Surrogate-model predictions.

1. hexagonal GaN (10-10) covered by NiSi (001): ML-r2SCAN+rVV10 with HSE06 band edges (remark: this method failed a lab check) Schottky barrier height for electrons 1.02 eV
2. CuPN2 (101) covered by TiN (100): ML-r2SCAN+rVV10 with HSE06 band edges (remark: this method failed a lab check) Schottky barrier height for electrons 1.96 eV